ML-r²SCAN predicts that the InGaP2(110)/WIr3 interface has an areal energy density of the interface of 1.09 J/m². ML-r²SCAN predicts that La2CaO4 [I4/mmm] has a m_e* of 0.64 mₑ. ML-r2SCAN and r2SCAN+rVV10 gives LaHo4Bi3Te3Se9 [P-1] a high-frequency dielectric constant of 9.7. ML-r2SCAN+rVV10 gives the (111) surface of S2AsTe4 [C2/m] an E_vac − E_F of 4.81 eV. ML-r²SCAN gives a (201)-oriented surface of barium copper oxide (BaCu2O4) [P4/mbm] an ionisation energy of 5.07 eV. ML-HSE gives CaPd2Te [R-3m] a predicted band-gap energy of 0.00 eV. ML-r²SCAN gives a (210)-oriented surface of IrGeBi [Pnma] an E_vac − E_F of 4.29 eV. ML-r2SCAN+rVV10 predicts that amorphous Zn42La35In15Mo8 oxide (remark: a learned potential made the glass) has a formation energy relative to the pure elements of -2.50 eV/atom. ML-r2SCAN+rVV10 gives the (210) surface of GaAuIn [F-43m] an E_vac − E_F of 4.39 eV. ML-r2SCAN+rVV10 with HSE06 band edges gives ML ZrSe2 in contact with Tl(0001) (remark: this method failed a lab check) a Schottky barrier Φ_n of 0.21 eV. ML-r²SCAN gives lutetium rhodium hydride (LuRh3H) [Pm-3m] a bulk modulus B_0 of 198 GPa. ML-r²SCAN predicts that the (11-2) surface of Ti4C3 [C2/m] has a surface energy γ of 2.06 J/m². ML-r2SCAN+D4 predicts that InTiO3Cl [P-3m1] has a shear modulus μ of 24.4 GPa. ML-r2SCAN with HSE06 band edges predicts that a ruthenium atom occupying a tantalum lattice site in scandium tantalum oxide (Sc3TaO7) [Amm2] (in the growth that favours it most) (remark: further charges may be stable) has a defect formation energy at mid-gap of 0.20 eV. ML-r2SCAN+U predicts that La4Mn5Si4O22 [C2/m] has a formation enthalpy of -3.00 eV/atom. ML-HSE06 on a learned potential's paths predicts that nitrogen vacancy hopping in SD-Li2PO2N (ion charge: 1, path: the easiest) has a migration energy ΔE_m of 1.74 eV.